Rough figures, taken from calculations and perturbed at random

When the point defect Cl_O in monoclinic ZrO₂ is calculated with approximate HSE06 hybrid DFT (remark: the host may rearrange around Cl_O(+3)), the (+3/+1) CTL below the CBM is 5.26 eV.

We ran approximate HSE06 hybrid DFT on Zr on Al's site next to interstitial N in wurtzite AlN in P63mc and found that its (+1/0) CTL below the CBM is 3.33 eV.